# Estimates from a network trained on simulations for known or invented materials (not first-principles results)

In0.3125Ga0.6875Sb/In0.25Al0.3125Ga0.4375As on In0.3125Ga0.6875Sb(001) by ML-HSE06 + SOC (remark: this method failed a lab check) -> valence-band offset (first layer minus the second layer) 0.35 eV
junction between In0.125Ga0.875As0.25Sb0.75 and GaAsSb (Sb content 93.75%), pseudomorphic on GaSb(110) by ML-HSE06 + SOC (remark: this method failed a lab check) -> valence-band offset (first layer minus the second layer) -0.06 eV
junction between Si and GaPSb (Sb content 43.75%), pseudomorphic on Si0.25Ge0.75(001) by ML-HSE06 + SOC (remark: this method failed a lab check) -> valence-band offset (first layer minus the second layer) -0.48 eV
junction between InGaAs (In content 25%) and InAsP (P content 37.5%), pseudomorphic on InP(001) by ML-HSE06 + SOC (remark: this method failed a lab check) -> valence-band offset (first layer minus the second layer) 0.14 eV
junction between InAlP (In content 68.75%) and Al0.4375Ga0.5625As0.1875P0.8125, pseudomorphic on GaAs(001) by ML-HSE06 + SOC (remark: this method failed a lab check) -> valence-band offset (first layer minus the second layer) -0.08 eV
junction between In0.1875Al0.6875Ga0.125As and SiGe (Ge content 21.875%), pseudomorphic on GaAs(001) by ML-HSE06 + SOC (remark: this method failed a lab check) -> valence-band offset (first layer minus the second layer) -0.34 eV
junction between ZnTe and CdSTe (Te content 31.25%), pseudomorphic on GaSb(001) by ML-HSE06 + SOC (remark: this method failed a lab check) -> valence-band offset (first layer minus the second layer) 0.55 eV
AlAs/In0.4375Al0.5Ga0.0625As on AlP0.75Sb0.25(001) by ML-HSE06 + SOC (remark: this method failed a lab check) -> valence-band offset (first layer minus the second layer) -0.44 eV
junction between In0.25Ga0.75As0.6875Sb0.3125 and Zn0.375Cd0.25Mg0.375Se0.9375Te0.0625, pseudomorphic on InP(001) by ML-HSE06 + SOC (remark: this method failed a lab check) -> valence-band offset (first layer minus the second layer) 1.36 eV
junction between InGaAs (In content 87.5%) and In0.5Al0.125Ga0.375As0.125Sb0.875, pseudomorphic on InAs(001) by ML-HSE06 + SOC (remark: this method failed a lab check) -> valence-band offset (first layer minus the second layer) -0.61 eV
junction between InGaAs (In content 75%) and In0.5625Al0.4375As0.4375P0.5625, pseudomorphic on InP(001) by ML-HSE06 + SOC (remark: this method failed a lab check) -> valence-band offset (first layer minus the second layer) 0.46 eV
junction between In0.5Ga0.5As0.5625Sb0.4375 and GaAsSb (Sb content 68.75%), pseudomorphic on GaSb(001) by ML-HSE06 + SOC (remark: this method failed a lab check) -> valence-band offset (first layer minus the second layer) -0.19 eV
junction between AlGaN (Al content 37.5%) and InAlN (In content 18.75%), pseudomorphic on Al0.3125Ga0.6875N(0001) by ML-HSE06 + SOC (remark: this method failed a lab check) -> valence-band offset (first layer minus the second layer) 0.01 eV
junction between ZnCdS (Zn content 56.25%) and InAlAs (In content 50%), pseudomorphic on In0.25Ga0.75As(001) by ML-HSE06 + SOC (remark: this method failed a lab check) -> valence-band offset (first layer minus the second layer) -1.20 eV
junction between GaAsP (P content 56.25%) and InAlP (In content 12.5%), pseudomorphic on GaP(001) by ML-HSE06 + SOC (remark: this method failed a lab check) -> valence-band offset (first layer minus the second layer) 0.79 eV
In0.6875Al0.3125P/In0.125Al0.875P0.75Sb0.25 on AlAs(001) by ML-HSE06 + SOC (remark: this method failed a lab check) -> valence-band offset (first layer minus the second layer) -0.32 eV
junction between AlAsSb (Sb content 93.75%) and In0.25Ga0.75As0.5625Sb0.4375, pseudomorphic on GaSb(001) by ML-HSE06 + SOC (remark: this method failed a lab check) -> valence-band offset (first layer minus the second layer) -0.29 eV
junction between AlAsSb (Sb content 12.5%) and Al0.25Ga0.75As0.25P0.75, pseudomorphic on GaAs(001) by ML-HSE06 + SOC (remark: this method failed a lab check) -> valence-band offset (first layer minus the second layer) 0.08 eV
In0.625Al0.25Ga0.125P/In0.5625Al0.4375P on InP(001) by ML-HSE06 + SOC (remark: this method failed a lab check) -> valence-band offset (first layer minus the second layer) 0.07 eV
junction between InAsP (P content 87.5%) and In0.25Al0.75As0.5Sb0.5, pseudomorphic on InP(001) by ML-HSE06 + SOC (remark: this method failed a lab check) -> valence-band offset (first layer minus the second layer) -0.55 eV
junction between InAlAs (In content 31.25%) and GaAsSb (Sb content 50%), pseudomorphic on GaAs(001) by ML-HSE06 + SOC (remark: this method failed a lab check) -> valence-band offset (first layer minus the second layer) -0.90 eV
junction between In0.75Ga0.25As0.1875P0.8125 and MgS0.4375Se0.1875Te0.375, pseudomorphic on MgSe(001) by ML-HSE06 + SOC (remark: this method failed a lab check) -> valence-band offset (first layer minus the second layer) 0.69 eV
junction between In0.1875Ga0.8125As0.0625Sb0.9375 and SiGe (Ge content 96.875%), pseudomorphic on GaSb(001) by ML-HSE06 + SOC (remark: this method failed a lab check) -> valence-band offset (first layer minus the second layer) -0.17 eV
In0.875Ga0.125As/Zn0.1875Cd0.625Mg0.1875Se on InP0.8125Sb0.1875(001) by ML-HSE06 + SOC (remark: this method failed a lab check) -> valence-band offset (first layer minus the second layer) 0.97 eV